| crystal | space group | theory | K0 [GPa] |
|---|---|---|---|
| Ag2Sb2Te3S3 | R3m | ML-r²SCAN+rVV10 | 44.1 |
| BaAuZn | P63/mmc | ML-r²SCAN | 43.4 |
| Ca3MoSe6 | R3 | ML-r²SCAN+U | 49.7 |
| La3Sb2Pd | Immm | ML-r²SCAN | 60 |
| CaGaSbTe | P63mc | ML-r²SCAN+rVV10 | 42.3 |
| ZnIn5O8 | F-43m | ML-r²SCAN+rVV10 | 158 |
| Ti12PtSn3 | P222 | ML-r²SCAN | 123 |
| Cu3Ti4Te8 | P-3m1 | ML-r²SCAN+rVV10 | 64 |
| Mn2CuAgS8 | Cm | ML-r²SCAN | 50.7 |
| Zr5Ir4Ba | P4/mmm | ML-r²SCAN | 102 |
| Cs2Sr2SbAsO6 | P-3 | ML-r²SCAN | 33.5 |
| OsTh3O8 | I-43m | ML-r²SCAN | 194 |
| Zr2NiN | Pmmn | ML-r²SCAN | 179 |
| beta-potassium bismuth disulfide | - | ML-r²SCAN+rVV10 | 46.0 |
| Hf4TaB24Mo3W4 | P4bm | ML-r²SCAN | 292 |
| Sr3PdPt6B2 | P-6m2 | ML-r²SCAN | 132 |
| K4RuSn4 | P4/mcc | ML-r²SCAN | 15.9 |
| NaMg3ZnP3O12 | I-42d | ML-r²SCAN+rVV10 | 124 |
| Cu2BeGeTeS3 | Cm | ML-r²SCAN+rVV10 | 80 |
| La5Al4ZnNiAu4 | Cm | ML-r²SCAN | 75 |
| NaVMoO6 | Cm | ML-r²SCAN+U | 59 |
| Al5Ga5FeCo8Rh | Cm | ML-r²SCAN | 166 |
| Ag3GeF12 | P-1 | ML-r²SCAN | 25.3 |
| Na2ZnSn | P63/mmc | ML-r²SCAN+rVV10 | 29.9 |